Estimates for ideal, clean interfaces

an orthorhombic HfSi(210)/pyroxene-type BiGaO3(001) stack was studied in estimated r2SCAN+rVV10 (remark: this method failed a lab check: work of separation), where its work of separation per unit area equals 1.41 J/m2. VB(111) covered by Y(0001) was studied in estimated r2SCAN+rVV10 (remark: this method has passed no lab check, and failed one on pairs that react), where its interface separation energy equals 3.52 J/m2. P-6m2 TaN(10-10) on Pm-3m PaIr3(100) was studied in estimated r2SCAN+rVV10, where its work of separation per unit area equals 2.97 J/m2. Within estimated r2SCAN+rVV10, a face-centered cubic Pd(111)/tetragonal Sr4P2O(001) stack (remark: this method failed a lab check: work of separation) is found to have a work of separation per unit area of 1.93 J/m2.